These calculated values have been blurred a little, so none is exact

When Sn on the Hf site beside a N_O substitution in monoclinic HfO2 is calculated with approximate HSE06, the energy of the +4/+2 transition above the valence band top is 1.24 eV.